A fitted model's guesses (not simulated directly)

With ML-DFT-r2SCAN, we obtain for V3W2Si3 [R3m] a cohesive energy of the solid of 5.96 eV per atom.